Machine-learning estimates, not calculations

Pm3̄m YbPd (111) deposited on Pnma BaCu₂Se₂ (101)
functional: surrogate r2SCAN+rVV10
remark: this method failed a lab check: work of separation
work of separation: 1.7 J/m²

F4̄3m CdTe (100) deposited on Pm3̄m SrZrO₃ (100)
functional: surrogate r2SCAN+rVV10
work of separation: 0.7 J/m²